Estimates, from a fitted model

# ML-estimated bandgap [eV]; ML-estimated Debye temperature [kelvins]
Tl2Sn(BiS3)2, 1.03 177
Al1.8Ga0.2Se3, 3.03 263
PtGeS0.8P0.2, 1.03 347
Sr0.41Ba0.59Br2, 6.14 166
Sb2Se1.12S1.88, 1.36 198
Sr4GeP4, 1.36 303
Sc(BH4)3, 5.90 389
Sr3GeTe5, 0.95 173
Cs2Sn0.97Fe0.03I5.97, 1.27 97.2
ZnZrN2, 2.52 491
SrTi2VO6, 0.71 551
K2Ga3CuTe6, 1.06 174
Hf0.84Ti0.16Se2, 0.68 197
Mn2Sb2O2Se3, 1.29 197
Ca0.98La0.02SnO3, 4.65 550
K2Mg0.7Zn0.3S2, 3.74 269
FeTeO4, 2.28 435
Ga0.9Hg0.06Sb0.94Te0.1, 0.63 245
BaSiAs2, 1.32 233
Cu3CsSn2O6, 2.00 296
GaP0.31Sb0.69 (space group F-43m), 1.01 309
Na2ZnGe2Se5.2Te0.8, 2.10 183
BaMgGeS4, 3.45 259
BaS0.96O0.04, 3.68 237